Estimates for ideal, clean interfaces

Formula, Method, Remark, Work of separation [J/m²]
P-6m2 NbN(10-10)/R-3m HgIn(11-20) stack, estimated r²SCAN+rVV10, -, 0.95
F-43m GaP(110)/Pnma CaSnO3(100) stack, estimated r²SCAN+rVV10, -, 1.51
Ce(001) on Re-terminated ReB2(0001), estimated r²SCAN+rVV10, "this method has passed no lab check, and failed one on pairs that react", 3.79
Cmcm HfSi2(010)/Pm-3n V3Si(100) stack, estimated r²SCAN+rVV10, -, 3.78